| crystal | symmetry | theory | result |
|---|---|---|---|
| C11H10CuN4O5 | P-1 | ML-r2SCAN+rVV10 shifted to the HSE06 gap | onset of direct absorption at 1 per μm 4.04 eV |
| Mg5Zr4Sc6Cu3Ag2 | P-31c | ML-r²SCAN | interband ε2 (1 eV) 41.0 |